Note: every value here is a machine-learned estimate of the named method's result; none was calculated or measured. Some random noise has been added.

Method: ML-DFT-HSE06; property: pairing energy (neutral pair from neutral constituents, energy cost of separating the pair); structure: interstitial Al next to interstitial Ru in zinc-blende SiGe (F-43m, an ordered alloy); value: 0.9 eV.
If ML-DFT-r2SCAN is used for the Cu (111)-on-Ru-terminated caesium chloride-structured RuSi (111) interface carrying N at 8.8 atoms per nm² (remark: not checked against measurements), the resulting relaxed separation work is 1.8 J/m^2.
Note that the ML-DFT-r2SCAN separation energy per unit area (after relaxation, impurity kept on the side that minimizes the energy) for TiN (001)/FeB-structured TiSi (210) with 8.2 atoms/nm² of C between film and substrate (remark: not checked against measurements) is 0.81 J/m^2.
The ML-DFT-HSE06 number for the pairing energy (isolated defects minus complex) for neutral pair from neutral constituents of an interstitial platinum atom neighboring rhenium on a lattice site in diamond-cubic Ge (#227) is about 1.7 eV.
As for Te on a lattice site paired with Na in an interstitial position in germanium, the Eb (energy cost of separating the pair) for neutral pair from neutral constituents with ML-DFT-HSE06 comes out at 0.1 eV.
The entry for one Mn atom in an interstitial position sitting between the a-In0.8Nb0.2O1.7 film and the Si (001) surface (remark: an idealized interface; a learned potential made the glass) records the ML-DFT-r2SCAN segregation energy (minimum dopant energy over interface sites minus its energy within the semiconductor) as -0.2 eV.
Here the complex binding energy (neutral pair from neutral constituents, > 0 is attractive) for a complex of Sc in an interstitial position and substitutional Be in Si-I is given by ML-DFT-HSE06 as about 2.5 eV.
In ML-DFT-r2SCAN, the interfacial segregation energy associated with Bi on the Si sublattice at the interface of alpha-FeSi2 on SiGe (001) (remark: an idealized interface) is -1.03 eV.
The short answer is that the ML-DFT-HSE06 total neutral-cluster binding energy for a cluster of two Zn and two Te substituted next to a vacancy in diamond-cubic germanium is 7.0 eV.
For a vacancy whose nearest neighbours include two Sb in Si with interstitial Ru attached, the attachment energy (one extra neutral interstitial joining a neutral cluster, positive if bound) expected from ML-DFT-HSE06 is about 2.8 eV.
If you need the binding energy (positive if they attract) (between neutral defects) for the Ru_Al-Te_As associate in AlAs, ML-DFT-HSE06 gives about 0.83 eV.
Going by ML-DFT-r2SCAN, the segregation energy (final minus initial energy as the dopant leaves the semiconductor interior for the best interface site) for one C atom in place of a host Ge atom where PtGa2 meets Ge (111) (remark: an idealized interface) should be 0.6 eV.
Using ML-DFT-r2SCAN, we find that the dopant segregation energy (positive if the dopant prefers the semiconductor interior to every interface site) for one Ag atom in an interstitial position where HfRh (relaxed from COD 1522742) meets Si (001) (remark: an idealized interface) is -2.7 eV.
We report the ML-DFT-r2SCAN relaxed separation work (lower of the values for leaving the impurity on the film or on the substrate) for MnP-structured PtSi (111) covered first with 6.8 H atoms per square nanometre and then with W (110) (remark: not checked against measurements) as 2.3 J/m^2.
Our ML-DFT-r2SCAN estimate of the relaxed separation energy per unit area for an overlayer of Al3Sc (111) on TaN (001) (rock salt type) with S at 0.55 monolayer coverage at the buried interface (remark: not checked against measurements) is about 1.12 J/m^2.
When the S_N–Scᵢ center in zinc blende boron nitride is treated with ML-DFT-HSE06, the binding energy for neutral pair from neutral constituents (> 0 is attractive) is 1.2 eV.
Estimated E_bind (neutral defects, positive means attraction) for Ni at the Mo position complexed with P at the S position in molybdenite (MoS2) (P6_3/mmc) (ML-DFT-HSE06): about 1.06 eV.
